Output of a DFT surrogate for possibly hypothetical materials.

ML-r²SCAN+rVV10 with HSE06 band edges run on PbClF(001) [P4/nmm]/ZnSe(110) [F-43m] interface finished: conduction band lineup (PbClF measured from ZnSe) = -0.22 eV
ML-r²SCAN+rVV10 with HSE06 band edges run on Pm-3m SrMnO3(110) on F-43m SiC(100), fit 2 finished: conduction band lineup (SrMnO3 measured from SiC) = -0.88 eV
ML-r²SCAN+rVV10 with HSE06 band edges run on I-42d CuGaS2(110) on F-43m InP(110) finished: conduction band lineup (CuGaS2 measured from InP) = 0.81 eV
ML-r²SCAN+rVV10 with HSE06 band edges run on RbF(100) [Fm-3m]/BaMg2Bi2(0001) [P-3m1] interface finished: conduction band lineup (RbF measured from BaMg2Bi2) = 0.67 eV
ML-r²SCAN+rVV10 with HSE06 band edges run on Sr3BiN(110) [Pm-3m]/BaSnO3(100) [Pm-3m] interface finished: conduction band lineup (Sr3BiN measured from BaSnO3) = 1.16 eV
ML-r²SCAN+rVV10 with HSE06 band edges run on Nb2O5(100) [C2/c]/Sb2S3(100) [Pnma] interface finished: conduction band lineup (Nb2O5 measured from Sb2S3) = -0.26 eV
ML-r²SCAN+rVV10 with HSE06 band edges run on GaS(0001) [P63/mmc]/Bi2GeTe4(0001) [R-3m] interface finished: conduction band lineup (GaS measured from Bi2GeTe4) = 1.06 eV
ML-r²SCAN+rVV10 with HSE06 band edges run on CuAlO2(01-12) [R-3m]/ZnF2(100) [P42/mnm] interface finished: conduction band lineup (CuAlO2 measured from ZnF2) = 1.34 eV
ML-r²SCAN+rVV10 with HSE06 band edges run on Ca2SnO4(010) [Pbam]/Sb2Se3(100) [Pnma] interface finished: conduction band lineup (Ca2SnO4 measured from Sb2Se3) = 0.99 eV
ML-r²SCAN+rVV10 with HSE06 band edges run on P-4m2 AlGaAs2(112) [zincblende (110)] on Fd-3m Ge(100) finished: conduction band lineup (AlGaAs2 measured from Ge) = 0.20 eV
ML-r²SCAN+rVV10 with HSE06 band edges run on CuAlSe2(103) [I-42d]/Li2CN2(101) [I4/mmm] interface finished: conduction band lineup (CuAlSe2 measured from Li2CN2) = -1.43 eV
ML-r²SCAN+rVV10 with HSE06 band edges run on CaS(100) [Fm-3m]/CuInS2(110) [I-42d] interface finished: conduction band lineup (CaS measured from CuInS2) = 1.21 eV
ML-r²SCAN+rVV10 with HSE06 band edges run on Cmce LaOS(110) on C2/c SnNb2O6(100) finished: conduction band lineup (LaOS measured from SnNb2O6) = 1.19 eV
ML-r²SCAN+rVV10 with HSE06 band edges run on Dy2O2Te(103) [I4/mmm]/ZrO2(100) [P42/nmc] interface (remark: 4f levels left out) finished: conduction band lineup (Dy2O2Te measured from ZrO2) = -0.77 eV
ML-r²SCAN+rVV10 with HSE06 band edges run on Zr3GeO8(101) [I-42m]/SiO2(100) [I-42d] interface finished: conduction band lineup (Zr3GeO8 measured from SiO2) = -1.00 eV
ML-r²SCAN+rVV10 with HSE06 band edges run on BaWO4(101) [I41/a]/Ga2O3(100) [C2/m] interface, lattice match 2 finished: conduction band lineup (BaWO4 measured from Ga2O3) = 1.96 eV